Machine-learning estimates for known or invented materials (not calculations).

We ran ML-HSE06 hybrid DFT on the (10-11) GaLuF6 surface [#148] (from the bulk band edges) and found that its E_vac − E_VBM is 11.9 eV.
We ran ML-HSE06 hybrid DFT on the (010) surface of GaAl4P5 [Cmc21] (from the bulk band edges) and found that its E_vac − E_VBM is 6.1 eV.
When the (01-18) NaTmS2 surface [#166] (from the bulk band edges) is calculated with ML-r2SCAN+rVV10 (remark: 4f levels left out), the E_vac − E_VBM is 5.5 eV.
We ran ML-HSE06 hybrid DFT on the (001) ordered Mg2Sn0.5Ge0.5O4 surface [#8] (from the bulk band edges) and found that its E_vac − E_VBM is 7.9 eV.
We ran ML-HSE06 hybrid DFT on the (100) SiGe2Bi3Se12 surface [#2] (from the bulk band edges) and found that its E_vac − E_VBM is 5.9 eV.
When the (110) surface of RaTe2F10 [C2/c] (from the bulk band edges) is calculated with ML-HSE06 hybrid DFT, the E_vac − E_VBM is 8.5 eV.
We ran ML-HSE06 hybrid DFT on the (0001) ordered Ba0.125Sr0.875Hg4Te5 surface [#143] (from the bulk band edges) and found that its E_vac − E_VBM is 5.5 eV.
When the (1110) surface of KLiZnSe2 [I-4m2] (from the bulk band edges) is calculated with ML-HSE06 hybrid DFT, the E_vac − E_VBM is 5.2 eV.